Q: What does ML-r²SCAN give for the Nb3La/amorphous HfO2 interface (remark: a learned potential made the glass)?
A: The unrelaxed work of separation is 2.66 J/m².

Task: estimate the ML-RPBE result for the (100) KAg4Zn8 surface (space group I4/mmm).
Answer: adsorption energy of H by RPBE 0.11 eV